Learned estimates of DFT results for materials that may not exist (not calculations)

ML-HSE06 with spin–orbit coupling predicts that Ge/Si0.21875Ge0.65625Sn0.125 on GaAs(001) (remark: this method failed a lab check) has a ΔE<sub>c</sub> (Si<sub>0.21875</sub>Ge<sub>0.65625</sub>Sn<sub>0.125</sub> relative to Ge) of 0.0 eV.
ML-HSE06 with spin–orbit coupling gives the In<sub>0.5</sub>Ga<sub>0.5</sub>P–In<sub>0.1875</sub>Ga<sub>0.8125</sub>As<sub>0.25</sub>P<sub>0.75</sub> heterointerface on InAs(001) (remark: this method failed a lab check) a ΔE<sub>c</sub> (In<sub>0.1875</sub>Ga<sub>0.8125</sub>As<sub>0.25</sub>P<sub>0.75</sub> relative to In<sub>0.5</sub>Ga<sub>0.5</sub>P) of -0.1 eV.